Estimates, from a fitted model

compound | ML-estimated Debye temperature [K]
YbVS4, 254
La6Cd23P, 183
Ba₂H₆Ir (Fm3̄m), 243
AlS (Fm-3m), 400
TaH₅, 357
B₄Br₂GeO₇Se (P2₁/m), 329
Cu₁₂Sb₄Se₁₃, 168
SrSb2Pt, 219